Values estimated by a neural network for known or invented materials:

BiCl3 (R3m) / ML-r²SCAN+rVV10 / mean electron mass 0.94 electron masses
Au₂Pb/BeTe(110) metal-semiconductor junction / ML-DFT-r2SCAN / interface energy 0.46 J/m²